# Predictions of a model fitted to DFT for materials that may not exist (not simulated directly)

Task: estimate the ML-r²SCAN result for TiCuAgZn (No. 216).
Answer: plasma frequency 3.72 eV

Task: estimate the ML-r²SCAN result for ZnZr2O4 (No. 227).
Answer: phonon-limited resistivity at 300 K 69 μΩ cm

Task: estimate the ML-r²SCAN result for Sn and Si on each other's sites in HfSnSi2 (No. 129) (charge: 0).
Answer: energy to exchange two nearby atoms 0.46 eV

Q: What does ML-r²SCAN give for Sc5Si3 on Si(110), with segregated Ge?
A: The interface energy is 0.59 J/m².

Q: What does ML-r²SCAN give for RhBi/β-Ga2O3 (100)?
A: The interface energy is 1.12 J/m².

Task: estimate the ML-r²SCAN result for Sc3SrZn (No. 12).
Answer: plasma frequency 1.57 eV

Task: estimate the ML-r²SCAN result for the (0001) surface of LuPd2 (No. 181).
Answer: work function 3.92 eV

Task: estimate the ML-r²SCAN result for amorphous SiO2/HfO2 with a mixed-oxide dipole layer (50% Nd, 50% Mn) (remark: a learned potential made the glass; this method failed a lab check; the HfO2 is largely crystalline).
Answer: threshold shift -0.440 V

Q: What does ML-r2SCAN+rVV10 give for a neutral P monovacancy (V_P) in SrZn2P2 (No. 164) (P-rich)?
A: The formation energy is 3.43 eV.

Q: What does ML-r²SCAN give for Ni in Au at 450 K?
A: The free energy of segregation to grain boundaries is -0.15 eV.

Q: What does ML-r2SCAN+rVV10 give for the VN (100) (Fm-3m)/GeO2 (100) (P4_2/mnm) interface (remark: this method failed a lab check)?
A: The work of separation is 1.37 J/m².

Q: What does ML-r²SCAN give for glassy Se0.47Ge0.37Te0.16 (remark: a learned potential made the glass)?
A: The static dielectric constant is 13.4.